Surrogate-model predictions.

Calculations on Ni₂In₃ in contact with ZnS(110) with ML-r2SCAN meta-GGA yield an energy per unit interface area of 0.91 J m-2. Calculations on Mg in contact with diamond(001) with ML-r2SCAN meta-GGA yield an energy per unit interface area of 3.50 J m-2. With ML-r2SCAN meta-GGA, we obtain for NbB in contact with ZnTe(110) an energy per unit interface area of 1.71 J m-2. With ML-r2SCAN meta-GGA, we obtain for CaSi in contact with β-Ga₂O₃(001) an energy per unit interface area of -2.96 J m-2.